Approximate values from a learned model for materials that may not exist (not simulated directly).

We ran ML-r²SCAN+rVV10 on BaPS4 (P-1) (at 300 K) and found that its phonon thermal conductivity parallel to c is 0.9 W/(m K). When BaMo2O6 (R3m) (at 300 K) is calculated with ML-r²SCAN+U, the phonon thermal conductivity parallel to c is 1.9 W/(m K). When Sr3Si6O9N4 (P3) (at 300 K) is calculated with ML-r2SCAN meta-GGA, the phonon thermal conductivity parallel to c is 2.0 W/(m K). When H2O10Se2Sr3 (P-1) (at 300 K) is calculated with ML-r2SCAN meta-GGA, the phonon thermal conductivity parallel to c is 1.3 W/(m K). We ran ML-r²SCAN+U on O6PdV2 (P-1) (at 300 K) and found that its phonon thermal conductivity parallel to c is 6 W/(m K). We ran ML-r2SCAN meta-GGA on SrCaGe2As4O16 (C2/m) (at 300 K) and found that its phonon thermal conductivity parallel to c is 2.0 W/(m K). We ran ML-r²SCAN+rVV10 on La2Ni7S13Zn3 (P-1) (at 300 K) and found that its phonon thermal conductivity parallel to c is 2.0 W/(m K). We ran ML-r²SCAN+U on F6MgPt (R-3) (at 300 K) and found that its phonon thermal conductivity parallel to c is 12 W/(m K). We ran ML-r²SCAN+rVV10 on La3BiCrSe7 (P1) (at 300 K) and found that its phonon thermal conductivity parallel to c is 0.6 W/(m K). We ran ML-r²SCAN+U on MnI(ScO3)2 (R-3) (at 300 K) and found that its phonon thermal conductivity parallel to c is 4 W/(m K). When Tl3Mg2VF9 (P4mm) (at 300 K) is calculated with ML-r²SCAN+U+rVV10, the phonon thermal conductivity parallel to c is 1.2 W/(m K). When CdFe6HfO18Sr6 (R-3) (at 300 K) is calculated with ML-r2SCAN meta-GGA, the phonon thermal conductivity parallel to c is 1.9 W/(m K). When As4CsSr4Y (C2/m) (at 300 K) is calculated with ML-r2SCAN meta-GGA, the phonon thermal conductivity parallel to c is 0.8 W/(m K). When Mg8O9Se2Te9Zr6 (R3) (at 300 K) is calculated with ML-r²SCAN+rVV10, the phonon thermal conductivity parallel to c is 1.5 W/(m K). We ran ML-r²SCAN+rVV10 on SrSnOTe (Pnma) (at 300 K) and found that its phonon thermal conductivity parallel to c is 0.9 W/(m K). We ran ML-r²SCAN+U on Ca2FeNbO10RhZr (P-1) (at 300 K) and found that its phonon thermal conductivity parallel to c is 2.9 W/(m K). We ran ML-r²SCAN+U on I6NiRuSb (P-31c) (at 300 K) and found that its phonon thermal conductivity parallel to c is 0.7 W/(m K). We ran ML-r²SCAN+U on Co4F6Mg4Nb3PSe18 (P2_1/c) (at 300 K) and found that its phonon thermal conductivity parallel to c is 1.5 W/(m K). We ran ML-r²SCAN+rVV10 on AsClSe (P3m1) (at 300 K) and found that its phonon thermal conductivity parallel to c is 0.7 W/(m K). We ran ML-r2SCAN meta-GGA on hafnium oxysulfide (P4/nmm) (at 300 K) and found that its phonon thermal conductivity parallel to c is 8 W/(m K). When CuPbSScSe2 (Pmn2_1) (at 300 K) is calculated with ML-r2SCAN meta-GGA, the phonon thermal conductivity parallel to c is 0.8 W/(m K). When sodium hexathiohypodiphosphate (C2/m) (at 300 K) is calculated with ML-r2SCAN meta-GGA, the phonon thermal conductivity parallel to c is 1.2 W/(m K). We ran ML-r2SCAN meta-GGA on Cu2GeS2Se2Zn (Fmm2) (at 300 K) and found that its phonon thermal conductivity parallel to c is 7 W/(m K). When Cl8Fe2Li2ReTe2 (P-1) (at 300 K) is calculated with ML-r²SCAN+rVV10, the phonon thermal conductivity parallel to c is 1.0 W/(m K).